Properties predicted by machine learning for real and hypothetical materials.

Calculations on dilute-limit Y incorporation in iridium (Ir) in Fm3̄m, #225 with ML-r2SCAN meta-GGA yield a ΔH_sol (elemental solute reference) of -0.72 eV.

Calculations on Sb₃AsS₆ in Pmc2₁, #26 with ML-G0W0 with spin-orbit coupling yield a predicted E_g of 1.39 eV.

Calculations on double-layer TiNbSe₄ with ML-r²SCAN+rVV10 (remark: this method failed a lab check) yield an interfacial work of separation of 0.356 J/m².

Calculations on the β-(Al₀.₇₅In₀.₂₅)₂O₃–β-(Al₀.₇₅Ga₀.₂₅)₂O₃ heterointerface, coherently strained to (001)-oriented β-Ga₂O₃ with an ML model of a dielectric-dependent hybrid with spin–orbit coupling (remark: this method failed a lab check) yield a conduction band offset E_c(β-Al₁.₅Ga₀.₅O₃) − E_c(β-Al₁.₅In₀.₅O₃) of 0.44 eV.

With ML-HSE06 with spin–orbit coupling, we obtain for AlN/In0.125Ga0.875N on GaN(10−10) (remark: this method failed a lab check) a valence band offset E_v(AlN) − E_v(In₀.₁₂₅Ga₀.₈₇₅N) of -0.74 eV.

With ML-r²SCAN+rVV10, we obtain for K4ScAlSn2Sb4Se15 in P-1 an enthalpy of formation of -0.86 eV/atom.

Calculations on KNaNiOsSe₄ in P1, #1 with ML-HSE06 hybrid DFT yield a predicted E_g of 1.23 eV.

With ML-r2SCAN meta-GGA, we obtain for the ordered Mg₀.₅Zn₀.₅Sb(100) surface in Pca2₁, #29 an IP of 4.57 eV.